## Co2TaRu3 (No. 65)
ML-r2SCAN meta-GGA results
Debye sound velocity vD: 3.39 km/s

## BiTaS2 (No. 194)
ML-r2SCAN+rVV10 results
Debye sound velocity vD: 2.03 km/s

## Y3Ru4Sn13 (No. 223)
ML-r2SCAN meta-GGA results
Debye sound velocity vD: 2.60 km/s

## Cu8Au (No. 139)
ML-r2SCAN meta-GGA results
Debye sound velocity vD: 2.50 km/s

## Ir3PdBi8 (No. 148)
ML-r2SCAN+rVV10 results
Debye sound velocity vD: 1.77 km/s

## Mg3GeSe4 (No. 31)
ML-r2SCAN+rVV10 results
Debye sound velocity vD: 2.23 km/s

## Sc5Ag4Al (No. 123)
ML-r2SCAN meta-GGA results
Debye sound velocity vD: 2.80 km/s

## Au6Zn5Si (No. 10)
ML-r2SCAN meta-GGA results
Debye sound velocity vD: 1.36 km/s

## NaSiBO4 (No. 29)
ML-r2SCAN meta-GGA results
Debye sound velocity vD: 5.16 km/s

## C16H15 (No. 2)
ML-r2SCAN+rVV10 results
Debye sound velocity vD: 2.15 km/s

## HfGe (No. 62)
ML-r2SCAN meta-GGA results
Debye sound velocity vD: 2.86 km/s

## MgMo2Sc3 (No. 123)
ML-r2SCAN meta-GGA results
Debye sound velocity vD: 3.19 km/s

## MnGe16Pd8Au3 (I-43m)
ML-r2SCAN meta-GGA results
Debye sound velocity vD: 2.13 km/s

## YbS2 (No. 12)
ML-r2SCAN meta-GGA results
Debye sound velocity vD: 2.40 km/s

## Sr6Ga4Fe5Sn9Pd12Pt6 (No. 115)
ML-r2SCAN meta-GGA results
Debye sound velocity vD: 2.07 km/s

## Pt2ZnCu6 (No. 162)
ML-r2SCAN meta-GGA results
Debye sound velocity vD: 2.42 km/s